* BaCeCrN4 in P21/m: ML-r²SCAN vibrational free energy at 1000 K -252 meV atom⁻¹